Neural-network predictions for possibly hypothetical materials (not simulated directly):

Crystal  Space group  Theory  Remark  Estimated VBM–CBM gap [eV]
CoInVO<sub>4</sub>F<sub>2</sub>  Pna2<sub>1</sub>  ML-DFT-HSE06  -  3.2
Li₂US₄  Pna2₁  ML-DFT-HSE06  -  1.7
calcium bismuth copper sulfide (CaBiCuS<sub>3</sub>)  P2<sub>1</sub>/m  ML-DFT-HSE06  -  1.9
NiFe3Si6P2  Amm2  ML-DFT-HSE06  -  0.0
intermetallic Ca<sub>2</sub>LaGa<sub>4</sub>  Immm  ML-DFT-HSE06  -  0.0
CaB2Si2O8  P-3c1  ML-DD-r²SCANH  -  10.1
hafnium molybdenum oxide (HfMo<sub>2</sub>O<sub>6</sub>)  P4<sub>2</sub>/mnm  ML-DFT-HSE06  -  0.8
NbRuGe  F-43m  ML-DFT-HSE06  -  0.0
AlBiGeO<sub>5</sub>  C2/c  ML-HSE06+D3  -  3.8
BiAsTeS2  R3m  ML-DFT-HSE06  -  0.9
K₂GdBr₅  Pnma  ML-DFT-HSE06  -  5.0
Pd2In2O7  P4/mnc  ML-DFT-HSE06  -  2.3
Ca<sub>8</sub>CdZnFe<sub>6</sub>Si<sub>16</sub>O<sub>48</sub>  C2  ML-DFT-HSE06  -  3.4
Na2ThUN4  P2/m  ML-DFT-HSE06  -  2.5
RbB<sub>2</sub>F<sub>7</sub>  C2  ML-G0W0 with spin-orbit coupling  -  11.3
La<sub>6</sub>RhP<sub>2</sub>S<sub>3</sub>  C2/m  ML-DFT-HSE06  -  0.0
Ce<sub>3</sub>DyP<sub>48</sub>Ru<sub>16</sub>  Im-3  ML-evGW0  4f levels left out  0.5
Cs<sub>2</sub>Ge<sub>2</sub>Se<sub>5</sub>  I-42m  ML-DFT-HSE06  -  2.8
Cs<sub>2</sub>NbI<sub>5</sub>Cl  I4mm  ML-DFT-HSE06  -  1.4
strontium hafnium nitride (SrHf<sub>7</sub>N<sub>10</sub>)  Pc  ML-DFT-HSE06  -  2.1
SrBe<sub>2</sub>Ge<sub>2</sub>O<sub>7</sub>  Pmn2<sub>1</sub>  ML-DD-RSH-CAM with spin-orbit coupling  -  8.2
sodium thorium fluoride (NaThF<sub>5</sub>)  I4<sub>1</sub>/a  ML-DFT-HSE06  -  9.4
Na<sub>2</sub>ZnGeTe<sub>4</sub>  Pc  ML-DFT-HSE06  -  1.7
Sr14TbV7N8O25  P-43m  an ML model of an optimally tuned hybrid with spin-orbit coupling  4f levels left out  4.0